Properties predicted by machine learning for materials that may not exist.

When Y3PtIn3Bi2 [P-62m] is calculated with ML-r2SCAN, the G-modulus is 23.6 GPa.
When As2TeSe2 [P21/c] is calculated with ML-r2SCAN+rVV10, the G-modulus is 12.7 GPa.